Values estimated by a neural network for real and hypothetical materials.

Within ML-DFT-r2SCAN, a dilute Ag solute in Au in Fm-3m is found to have a heat of solution from its element of -0.20 eV.
A dilute Ta solute in Ga in Fm-3m was studied in ML-DFT-r2SCAN, where its heat of solution from its element equals 0.09 eV.